Estimates for ideal, clean interfaces

Within ML-estimated r2SCAN+rVV10, BaMg$_{2}$Sb$_{2}$(0001) on SrCaSi(001) is found to have a work of separation (WoS) of 1.32 J m⁻².

Within ML-estimated r2SCAN+rVV10, Pm-3m BaSnO3(110) on I4/mmm Bi2O2Se(103) is found to have a work of separation (WoS) of 1 J m⁻².

Within ML-estimated r2SCAN+rVV10, Ag(110) on ZrTe(10-10) is found to have a work of separation (WoS) of 1 J m⁻².

TiSi$_{2}$(010) [Cmcm] on TbZn(100) was studied in ML-estimated r2SCAN+rVV10, where its work of separation (WoS) equals 3.89 J m⁻².